{"formula": "LuYS3", "sg": "Cmcm", "xc": "ML-HSE06", "predicted band gap [eV]": 1.42}
{"formula": "Au2AlO3", "sg": "C2/c", "xc": "an ML model of an optimally tuned hybrid with spin-orbit coupling", "predicted band gap [eV]": 1.41}